Estimates, from a fitted model

ML-estimated fundamental band gap [eV]
K₀.₉₅Rb₀.₀₅F, 10.35
AlInO₃ [Pnma, #62], 4.48
Rb₀.₃Cs₀.₇Fe₃O₅, 2.07
Al₀.₉₄Bi₀.₀₆FeO₃, 2.34
BaLa₄Ti₃.₆₈Sn₀.₃₂O₁₅, 3.86
Na₄.₉₈Cu₀.₀₂AgGe₂S₇, 2.77
GeSiSe [P4/nmm], 0.89
BaLi₂Ge₀.₉₅Sn₀.₀₅Se₄, 2.43
Ag₂GaInS₄ [I-4, #82], 2.23
Nd₂S₀.₃Se₀.₇O₂, 3.47
SiTe₁.₉₄S₀.₀₆, 1.58
Mg₀.₇Zn₀.₃Fe₂O₄, 1.96
Tb4FeSb2Se10, 0.66
Tl₀.₉₅Na₀.₀₅InSe₂, 1.38
Cu(HSeO₄)₂, 3.21
TeH2WO6, 3.91
CsBiSO, 1.97
YH₆IN₆O₂, 3.67
Eu₄Ta₆Se₅S₃O₁₉, 1.78
HoSc₂BiO₆, 3.21
Tl₂InSe₂, 0.79
RbRhO₂, 1.78
Ba4Hf3Ti0.92V0.08O12, 3.33
CsGa₀.₉₇Al₀.₀₃Se₃, 2.07